Task: estimate the ML-HSE result for orthorhombic Cu2ZnGeTe2P2 (Fmm2).
Answer: estimated bandgap energy 0.00 eV

Task: estimate the ML-r²SCAN result for orthorhombic Li6VCl8 (P2221).
Answer: heat of formation -1.97 eV per atom

Task: estimate the ML-HSE result for orthorhombic AgHfSnS3 (Pmma).
Answer: estimated bandgap energy 0.00 eV

Task: estimate the ML-r2SCAN+rVV10 result for triclinic Si6H10FNO4 (P-1).
Answer: electron band mass 2.18 m_0

Q: What does ML-r2SCAN and r2SCAN+rVV10 give for Na2PdS2 (Immm)?
A: The static dielectric constant κ is 10.1.

Task: estimate the ML-r2SCAN+rVV10 result for the (01-1) surface of Rb2HfC8Br7F5 (P-1).
Answer: ionisation energy 6.09 eV

Q: What does ML-r²SCAN give for monoclinic SrPd(VO4)2 (C2/c) (remark: without LO-TO splitting)?
A: The highest phonon wavenumber at q = 0 (without LO–TO splitting) is 956 1/cm.

Task: estimate the ML-r²SCAN result for triclinic Mg2TaMnN4 (P-1).
Answer: electronic part of the relative permittivity at the r²SCAN level 9.5